Machine-learning estimates, not calculations

α-Ge, N_Ge-Zn_Ge complex by ML-predicted HSE06 → association energy for N_Ge(+1) + Zn_Ge(-2) → N_Ge–Zn_Ge(-1) 1.41 eV
wurtzite GaN, magnesium replacing a gallium atom paired with an O_i interstitial by ML-HSE06 (remark: shallow levels aren't counted) → thermodynamic +1/0 level above the valence band 0.21 eV
zircon, ZrSiO4, Ta-on-Si substitution adjacent to Y at a site normally held by Zr by ML-HSE06 (remark: shallow levels aren't counted) → transition level below conduction band (0/-1) 0.88 eV
fluorite CeO2, F replacing an O atom next to Te in place of one O atom by surrogate HSE06 → binding energy (positive if they attract) (Fermi level at mid-gap) 0.44 eV
rutile TiO2 (P42/mnm), Cu substituting for Ti paired with a Se_O substitution by ML-predicted HSE06 (remark: shallow levels aren't counted) → +3/+1 level, VBM-referenced 0.95 eV
wurtzite ZnO, single As atom replacing Zn paired with a single C interstitial at nearest-neighbour distance by ML-predicted HSE06 (remark: shallow levels aren't counted) → location of ε(+2/+1) above the valence band edge 1.16 eV
3C-CSi (F-43m), vanadium–vacancy pair moving on the carbon sublattice, +1 charge state by ML-estimated DFT (r2SCAN) → migration barrier 5.46 eV
α-Al2O3 (R-3c), C at a site normally held by Al with an extra Mn atom between lattice sites as its nearest neighbour by estimated HSE06 → fixed-charge binding energy (q = +5) 0.42 eV
cubic InP (F-43m), empty P lattice site paired with the B_In substitutional defect at nearest-neighbour distance by ML-HSE06 (remark: shallow levels aren't counted) → CBM-referenced depth of ε(0/-1) 0.05 eV
monoclinic HfO2, complex of iron at a hafnium site and lanthanum substituting for hafnium by estimated HSE06 → energy gain upon Fe_Hf(-1) + La_Hf(-1) → Fe_Hf–La_Hf(-2) 0.09 eV
2H-MoS2, Ga_Mo-P_S pair by ML-HSE06 (remark: shallow levels aren't counted) → transition level below conduction band (0/-1) 1.21 eV
In0.5Ga0.5As, with In and Ga in alternate (001) planes (the real alloy is mostly random), Be_Ga-Sr_In complex by ML-estimated HSE06 → binding energy (positive if they attract) (between neutral defects) 0.13 eV
bulk 2H-WS2, La on W's site next to O on S's site by ML-predicted HSE06 → binding energy with the Fermi level at mid-gap 0.9 eV
Hf0.5Zr0.5O2 in hafnia's polar orthorhombic form, with Hf and Zr in alternate (001) planes, Y at a Hf site beside a Ba_Zr substitution by ML-estimated HSE06 (remark: shallow levels aren't counted) → transition level above valence band (0/-1) 0.87 eV
crystalline InGaZnO4, with Ga and Zn ordered in rows, nearest-neighbor pair of interstitial lithium and an aluminum atom occupying a zinc site by estimated HSE06 → complex binding energy with E_F at the conduction band's bottom -0.42 eV
α-quartz SiO2 (P3221), interstitial N and the Sn_Si substitutional defect on neighbouring sites by ML-predicted HSE06 (remark: shallow levels aren't counted) → +2/+1 thermodynamic level (from VBM) 0.79 eV
ZnTe (F-43m), H atom at an interstitial site in the -1 charge state, zinc-blende by estimated HSE06 → migration barrier 0.87 eV
zincblende Si₀.₅Ge₀.₅, vanadium-on-germanium substitution paired with a hydrogen interstitial, atomically ordered alloy by ML-estimated HSE (remark: shallow levels aren't counted) → ε(2+/0) − Ev 0.02 eV
monoclinic ZrO2, substitutional Lu on the Zr site and Sc at a site normally held by Zr side by side by ML-HSE06 (remark: shallow levels aren't counted) → transition level for 0/-2 relative to the VBM 1.13 eV
fluorite-type CoSi2, Na substituting Si and migrating via a Si vacancy by surrogate r2SCAN → long-range migration barrier 2.14 eV
In2O3 (Ia-3), C_O with a neighbouring V_O, q = 0, bixbyite by surrogate r2SCAN → long-range migration barrier 1.94 eV
beta-Si3N4, single Hf atom replacing Si immediately neighbouring Lu occupying one Si site by estimated HSE06 → binding energy for Hf_Si(0) + Lu_Si(-1) → Hf_Si–Lu_Si(-1) 0.03 eV
cubic Y2O3 (Ia-3), Mg on Y's site next to interstitial Cu by ML-predicted HSE06 (remark: shallow levels aren't counted) → energy of the +1/0 transition above the valence band top 2.62 eV
zinc-blende AlAs, Co interstitial, q = +1 by ML-estimated HSE06 → long-range migration barrier 0.63 eV
wurtzite BeO, complex of substitutional N on the O sublattice and Ti substituting for Be by ML-predicted HSE06 (remark: shallow levels aren't counted) → thermodynamic charge transition level (+1/0) from the valence band 5.31 eV
silicon, Pd substituting for Si with Ag on the Si sublattice as its nearest neighbour by estimated HSE06 → binding energy in the neutral charge state 1.58 eV
sphalerite ZnSe, As-on-Se substitution in the first coordination shell of the F-on-Se substitution by ML-predicted HSE06 → binding energy in the neutral charge state 2.53 eV
wurtzite AlN (P63mc), B on Al's site next to interstitial Ni by surrogate HSE06 → binding energy of the complex formed via B_Al(0) + Ni_i(-1) → B_Al–Ni_i(-1) 0.94 eV
HfSiO4 (I41/amd), nearest-neighbour pair of Sn substituting for Hf and a single La atom replacing Hf by ML-estimated HSE06 (remark: shallow levels aren't counted) → +1/0 level, VBM-referenced 0.27 eV
beta-Ga2O3, Zr occupying one Ga site directly beside P on the Ga sublattice by estimated HSE06 → binding energy (positive if they attract) (between neutral defects) 0.4 eV
rock-salt MgO, Ge_Mg substitution paired with In on the Mg site by ML-estimated HSE06 (remark: shallow levels aren't counted) → energy of the -1/-2 transition above the valence band top 6.32 eV
ZrN, vacancy-mediated Hf_Zr (V_Zr partner), rock-salt by ML-estimated r2SCAN → migration barrier 4.4 eV